# Values estimated by a neural network

ML-r2SCAN meta-GGA run on LiLaMn6B (F-43m), (110) surface plane finished: WF = 3.24 eV
ML-r2SCAN meta-GGA run on Sc6Pt5 (Immm), (001) surface plane finished: WF = 3.13 eV
an ML model of the study of a defect (r2SCAN, against HSE06's band edges, with one trapped carrier's self-interaction removed) run on lithium iron dioxide (Pna21), lithium vacancy (V_Li) (remark: further charges may be stable) finished: defect formation energy E_f (EF at midgap, most favorable chemical potentials) = 1.16 eV
ML-r2SCAN+rVV10 run on TlCd2PuBr8 (P2/m) finished: ΔHf = -1.28 eV/atom
ML-r2SCAN meta-GGA run on Sc4HfN5 (Immm) finished: room-temperature resistivity = 14.8 μΩ cm
ML-r2SCAN meta-GGA run on Mn3Fe3Mo7 (P-3), (0001) surface finished: γ_surf = 2.60 J/m²
ML-r2SCAN meta-GGA run on Zr12ScZn3 (P4/mmm) finished: estimated bandgap = 0.00 eV
ML-HSE06 hybrid DFT run on lanthanum stannate (P-1) finished: ε_inf = 3.72
ML-r2SCAN+rVV10 with HSE06 band edges run on cubic NaCl(110)/anti-Ruddlesden-Popper Ca4P2O(001) junction finished: valence band offset Ev(NaCl) − Ev(Ca4P2O) = -3.96 eV
ML-r2SCAN meta-GGA run on AgAlTi2O6 (P-3m1), (0001) surface plane, from the bulk band edges finished: E_vac − E_VBM = 5.11 eV
ML-r2SCAN+rVV10 run on Pm-3n V3Sn(100) on P42/nmc HfO2(100) (remark: this method failed a lab check) finished: W_sep = 2.23 J/m²
ML-r2SCAN+rVV10 run on amorphous Al56Te44 oxide (remark: a learned potential made the glass) finished: E = 77 GPa